These notes report only estimates from a machine-learned model of what the named methods would give, not calculations or measurements. Some random noise has been added.

For the total neutral-cluster binding energy of a vacant site bordered by two B and one S in substitutional positions in silicon, ML-HSE06 yields 4.0 eV.
For interstitial vanadium paired with Cu substituting for Si at nearest-neighbour distance in Si, ML-HSE06 gives the neutral-state binding energy as 2.4 eV.
At the ML-HSE06 level, the pair stabilization energy (energy saved by combining two neutral defects into a neutral complex) for a single Ag interstitial with Ta substituting for Ge as its nearest neighbour in SiGe, ordered as zinc blende (the real alloy is random) is 0.7 eV.
For reference, the ML-HSE06 pair binding energy for Li substituting for Ge as a nearest neighbour of a single Nb atom replacing Si in SiGe (F-43m) (remark: all defects neutral) is 3.03 eV.
Within the ML-HSE06 approximation, the association energy (energy released on pairing, with all species neutral) for the nearest-neighbour configuration of interstitial Co and a single Br atom replacing Si in SiGe takes the value 1.51 eV.
The short answer is that the ML-HSE06 neutral-pair binding energy for a pair of adjacent defects in SiGe, ordered as zinc blende (the real alloy is random) comprising the F_i defect and Cu substituting for Ge is 1.2 eV.
In the case of substitutional Ga on the Si site adjacent to Co substituting for Si in SiGe (F-43m) (remark: all defects neutral), the pairwise binding energy from ML-HSE06 is about 0.5 eV.
The table lists the ML-HSE06 neutral binding energy (referenced to the two isolated neutral defects, positive if pairing is favoured) for a complex of an extra Mo atom between lattice sites and substitutional Cl at nearest-neighbour separation in silicon as about 1.9 eV.
With exchange and correlation described by ML-HSE06, the overall binding energy for a single Si2Be2V defect in germanium (remark: all defects neutral) is 1.1 eV.
